Neural-network predictions for known or invented materials (not calculations).

an ML model of the study of a defect (r2SCAN+rVV10, against HSE06's band edges) predicts that the Cu interstitial (Cu(i)) in K2AgVS4 [Fddd] (remark: further charges may be stable) has a defect formation energy E_f (EF at midgap, most favorable chemical potentials) of 0.8 eV.

ML-DFT-r2SCAN predicts that the (01-12) surface of W6Sc7 [R-3m] has an E_vac − EF of 3.3 eV.

ML-r2SCAN+rVV10 predicts that F-43m ZnTe(110) on Fm-3m Co2FeAl(110) (remark: this method failed a lab check) has a work of separation of 1.9 J/m^2.

ML-DFT-r2SCAN gives Au6SnGe2 [C2/m] a shear modulus G of 16 GPa.